Predictions of a model fitted to DFT.

With ML-r²SCAN+rVV10, we obtain for triclinic C13H11SbTa3O5S in P1 a bulk modulus of 16.7 GPa.
Calculations on Hf43Te23Ga17P17 glass with ML-r²SCAN+rVV10 (remark: a learned potential made the glass) yield an E_form of -0.68 eV per atom.
With ML-r²SCAN+rVV10, we obtain for amorphous Hf71Ca12Mg11B6 oxide (remark: a learned potential made the glass) a material density of 7.95 g cm⁻³.
Calculations on CePdAl3 in I4mm with ML-DFT (r2SCAN) yield a bare plasma frequency ωpl of 3.54 eV.
Calculations on tetragonal Rb2AuH4 in P4_2/mnm with ML-DFT (r2SCAN) yield an ion-clamped dielectric constant of 2.98.
With ML-r²SCAN+U, we obtain for Ac2CoRuO6 in P21/c a bulk modulus of 163 GPa.
With ML-r²SCAN+rVV10, we obtain for monolayer α-In2Se3 (tetrahedral In down) on Fe(110) an unrelaxed interfacial cleavage energy of 3.77 J m-2.
Calculations on monoclinic Li3TaO4(001) on a rhombohedral AlF3(01-12) substrate, lattice match 3 with ML-r²SCAN+rVV10 (remark: this method failed a lab check) yield an ideal work of separation of 1.04 J m-2.